To the reader: each result here is what a machine-learned model estimates the named functional would give, not a calculation or measurement. Some random noise has been added.

Applied to the first-neighbour pair formed by an extra Mo atom between lattice sites and Cr at an interstitial site in Si (Fd-3m) (remark: all defects neutral), surrogate HSE06 gives the pair binding energy as 1.57 eV.
The dopant segregation energy for the Y5Ge3/Si(111) interface with the Zn-on-Si substitution (remark: an idealized interface), according to surrogate r2SCAN, is about -2.01 eV.
Surrogate HSE06 puts the binding energy (separated minus paired, all defects neutral) for a defect pair in monolayer MoS2 with an extra W atom on the monolayer next to an added Li atom on top of the layer at about 1.49 eV.
In the surrogate r2SCAN description of one Cl atom in an interstitial position at the boundary between Si(001) and a film of amorphous Al0.6Si0.4O1.7 (remark: an idealized interface; a learned potential made the glass), the segregation energy (final minus initial energy as the dopant leaves the semiconductor interior for the best interface site) is -1.4 eV.
Note on substitutional Se on the Si site sitting between the TiSe film and the Si(001) surface (remark: an idealized interface): segregation energy (energy change on moving the dopant from inside the semiconductor to its most stable interface site) with surrogate r2SCAN is -2.2 eV.
For the work of separation of an interface holding O at an areal density of 13.7 nm^-2 between Pt(111) and baddeleyite-type HfO2(-111) (remark: not checked against measurements), surrogate r2SCAN yields about 0.9 J/m2.
